Within ML-r²SCAN, Hf3Zn4In2 [P-3m1] is found to have a formation energy of -0.2 eV per atom.
Within ML-r2SCAN+rVV10, orthorhombic NaTl₂SrBr₅ [Pca2₁] is found to have a formation energy of -1.6 eV per atom.